Learned estimates of DFT results (not calculations).

With ML-r2SCAN, we obtain for W2Cu15Zn3Zr3 (space group P4/mmm) a shear modulus of 56 GPa.